Compound; Symmetry; Case; Method; Energy cost of swapping two nearby atoms [eV]
CsDyS2; P63/mmc; S and Cs on each other's sites, charge: 0; ML-r2SCAN+rVV10; 5.30